Approximate values: calculated results with some random noise added.

In approximate r2SCAN+rVV10 with HSE06 band edges, the conduction-band offset (top layer minus the bottom layer) associated with a WSeS/W0.5Mo0.5S2 van der Waals heterostructure is about -0.06 eV.
For a system consisting of an In2Se3-oct/PbI2 van der Waals heterostructure, the approximate r2SCAN+rVV10 with HSE06 band edges conduction-band offset (top layer minus the bottom layer) is about -0.95 eV.
[approximate r2SCAN+rVV10 with HSE06 band edges] The conduction-band offset (top layer minus the bottom layer) for a WS2/SnSb2Te4 van der Waals heterostructure is about 0.76 eV.
Result for a ZrSe2/BiITe van der Waals heterostructure, approximate r2SCAN+rVV10 with HSE06 band edges level, conduction-band offset (top layer minus the bottom layer): -0.43 eV.
For the conduction-band offset (top layer minus the bottom layer) of LaOCl on WSe2, approximate r2SCAN+rVV10 with HSE06 band edges yields about 1.80 eV.
For a W0.75Mo0.25S2/PtSSe van der Waals heterostructure, the conduction-band offset (top layer minus the bottom layer) expected from approximate r2SCAN+rVV10 with HSE06 band edges is about 0.31 eV.
